Predictions of a model fitted to DFT (not first-principles results).

Compound & Symmetry & Method & Plasma frequency [eV] \\
\hline
PdHf$_{4}$As$_{3}$ & P$\bar{3}$m1 & ML-DFT-r2SCAN & 2.97 \\